Surrogate-model predictions

P63/mcm Hf5Ge3(0001) on F-43m ZnSe(111)A
functional: ML-estimated r2SCAN+rVV10
remark: this method failed a lab check: work of separation
work per unit area to separate the interface into two free surfaces: 2.2 J/m^2

TiAl(101) on Sr-ended SrSnO3(010) (orthorhombic perovskite structure)
functional: ML-estimated r2SCAN+rVV10
remark: this method failed a lab check: a work of adhesion's change between two substrates
reversible work per unit area to separate the interface into two free surfaces: 1.3 J/m^2

Co<sub>2</sub>Si (100)/Ni<sub>3</sub>Ge (111) interface
functional: ML-estimated r2SCAN+rVV10
work per unit area to separate the interface into two free surfaces: 3.9 J/m^2

MnSb (10-10)/Fe<sub>3</sub>Al (110) interface
functional: ML-estimated r2SCAN+rVV10
work per unit area to separate the interface into two free surfaces: 2.8 J/m^2